Estimates, from a fitted model

# ML-estimated highest optical mode frequency [cm-1]; ML-estimated enthalpy of formation [eV/atom]; ML-estimated H_V [gigapascals]; ML-estimated Debye temperature θ_D [kelvin]; ML-estimated melting point [K]
La2Li0.1Cu0.9O4 is 610, -2.98, 6.8, 393, 2000
KVOCl4 is 850, -1.75, 1.1, 171, 440
Mn0.85Al0.15B (Pnma) is 860, -0.41, 14, 732, 1800
FeGe$_{3}$Sm is 290, -0.50, 3.6, 308, 1300
As$_{2}$Ge$_{2}$Na is 280, -0.25, 2.7, 245, 880
CaPO3 is 1100, -3.02, 5.8, 480, 1500
Na4NiP2 is 400, -0.45, 2.3, 293, 960
Sr5Bi14O26 is 630, -1.68, 3.2, 223, 1200